Approximate values from a learned model for materials that may not exist (not simulated directly).

ML-r2SCAN+rVV10 predicts that NbY$_{2}$S$_{4}$ (Cmcm) has a reflectance at 450 nm of 25.7 %.